Source of all values: a machine-learned model estimating the named method's output, not calculations or measurements. Some random noise has been added.

Checked the ML-predicted DFT (r2SCAN) work of adhesion (energy per area to part the interface into relaxed surfaces, leaving the impurity where the energy is lower) for a layer of palladium(111) on a substrate of zirconia(111) (baddeleyite type) with 8.1 atoms/nm² of boron sandwiched between them (remark: not checked against measurements) and got 0.94 J m-2.
Density functional theory with ML-predicted DFT (r2SCAN) puts the solute segregation energy (energy with the dopant at its preferred interface site less that with it in the semiconductor) for a substitutional beryllium atom sitting between the ScCu (relaxed from COD 1523972) film and the silicon(001) surface (remark: an idealized interface) at -2.3 eV.
Note that the ML-predicted hybrid DFT (HSE06) binding energy of the complex for neutral pair from neutral constituents (> 0 is attractive) for the Ag_Ga-Ta_Ga complex in wurtzite GaN (#186) is 3.4 eV.
The binding energy of the complex (isolated defects minus complex) for neutral pair from neutral constituents that ML-predicted hybrid DFT (HSE06) assigns to a Hf–Co defect pair (Hf_In–Co_In) in bixbyite indium oxide is -0.01 eV.
Next is one iron atom in an interstitial position located at the silicon(001)/Ta₀.₇La₀.₃O₂.₂ boundary (remark: an idealized interface; a learned potential made the glass), where ML-predicted DFT (r2SCAN) puts the segregation energy (negative when the best interface site is more stable than a site inside the semiconductor) at -0.3 eV.
For a single boron interstitial at the interface of silicon(001) with an overlayer of V₃Ge (relaxed from COD 1538974) (remark: an idealized interface), ML-predicted DFT (r2SCAN) gives the segregation energy (minimum dopant energy over interface sites minus its energy within the semiconductor) as -3.6 eV.
What does ML-predicted DFT (r2SCAN) give for the segregation energy (energy change on moving the dopant from inside the semiconductor to its most stable interface site) of gallium substituting for Si in the interfacial region of copper disulfide/silicon(001) (remark: an idealized interface)? -0.87 eV.
Evaluating the total binding energy (fully separated minus clustered, neutral charge states throughout) for a complex of one vacancy and one Ge and one C on adjoining lattice sites in Si-I with ML-predicted hybrid DFT (HSE06) gives about 0.75 eV.
ML-predicted hybrid DFT (HSE06) puts the Eb for neutral defects (positive if bound) for Cd incorporated on the Zn sublattice complexed with F incorporated on the Se sublattice in zinc-blende ZnSe at 1.05 eV.
ML-predicted DFT (r2SCAN) | an overlayer of silver(111) on rock salt-type zirconium nitride (001) with manganese at a dose of 9.5e14 cm^-2 at the buried interface (remark: not checked against measurements) | relaxed work of adhesion | 2.6 J m-2
Applied to interstitial ruthenium attached to a complex of one vacancy and three B on adjoining lattice sites in α-Ge, ML-predicted hybrid DFT (HSE06) gives the trap binding energy (last interstitial only, all species neutral, positive if trapped) as 4.3 eV.
